According to ML-r²SCAN+U, Lu1 O4 W1 (space group No. 13) has a mean linear CTE at 300 K of 6.9 ppm/K.
According to ML-r²SCAN, quasi-harmonic to first order, Co1 Sb3 Sc6 Te4 (space group No. 63) has a r2SCAN-calculated average linear thermal expansivity at T = 300 K of 12.5 ppm/K.